Predictions of a model fitted to DFT for possibly hypothetical materials (not simulated directly).

ML-r²SCAN predicts that hexagonal Tm7Ta6N36 (space group P-62m) has a B0 of 136 GPa.
ML-r²SCAN+rVV10 gives SiCN:H glass (60 at.% Si, 9 at.% C, 13 at.% N and 18 at.% H, mass density 2.540 g cm⁻³) (remark: a learned potential made the glass) a Young's modulus of 139 GPa.
ML-r²SCAN predicts that orthorhombic Ta6In20Sb9 (space group Immm) has a room-temperature resistivity of 123 uOhm cm.
ML-r²SCAN gives HfTa8Ti14AsC8 (space group Pmc21) a Drude plasma frequency calculated with r2SCAN of 2.44 eV.
ML-r²SCAN+rVV10 with HSE06 band edges gives a native As interstitial in monoclinic InAl2As3 (space group Cc) (remark: further charges may be stable) a (+/0) charge transition level above the VBM of 0.73 eV.
ML-r²SCAN+rVV10 on a learned potential's paths gives Cd vacancy migration in rhombohedral CdGaSbSe (space group R3m) (ion charge: 2, path: the easiest) an Em of 0.84 eV.
ML-r²SCAN+rVV10 predicts that trigonal Rb6ReP4 (space group P3m1) has a predicted electronic band gap of 0.00 eV.
ML-r²SCAN predicts that the (2 1 1) surface plane of orthorhombic BaCu2Al (space group Pnma) has an electron work function of 2.90 eV.